Estimates for ideal, clean interfaces

R-3 Mo3Te4(10-11) on Pm-3n Nb3Pt(100) by surrogate r2SCAN+rVV10 -> work of separation 2.55 J/m²
Pnma YScO3(001) on Pm-3m SrTiO3(110) by surrogate r2SCAN+rVV10 -> work of separation 3 J/m²
CuAu(101) on Ti-ended PbTiO3(100) (tetragonal perovskite structure) by surrogate r2SCAN+rVV10 (remark: this method failed a lab check: a work of adhesion's change between two substrates) -> work of separation 0.97 J/m²
P63/mmc Sr(10-10) on P63/mmc ZrNi3(10-10) by surrogate r2SCAN+rVV10 -> work of separation 2.31 J/m²
Pt(100) on top of Li(100) by surrogate r2SCAN+rVV10 -> work of separation 4.08 J/m²
CaAg(111) on top of tetragonal HfO<sub>2</sub>(101) by surrogate r2SCAN+rVV10 (remark: this method failed a lab check: work of separation) -> work of separation 1.13 J/m²
VIr<sub>3</sub>(111) on top of TaP(001) by surrogate r2SCAN+rVV10 -> work of separation 5.69 J/m²
TiB(001) on top of Cr<sub>3</sub>Si(110) by surrogate r2SCAN+rVV10 -> work of separation 5.15 J/m²